Surrogate-model predictions

Calculations on cubic MnO(100)/h-YInO3(10-10) with ML-predicted r²SCAN+rVV10 yield a separation work of 1.48 J m-2.
With ML-predicted r²SCAN+rVV10, we obtain for body-centered cubic Nb(110)/cubic KMgF3(110) (remark: this method failed a lab check: work of separation) a separation work of 0.73 J m-2.